Values estimated by a neural network for real and hypothetical materials.

At the ML-HSE06 on a learned potential's paths level, O migration by the vacancy mechanism in Ta3Ni2PO12 (space group I-4m2) (charge: -2, path: the easiest) shows a migration barrier of 0.84 eV.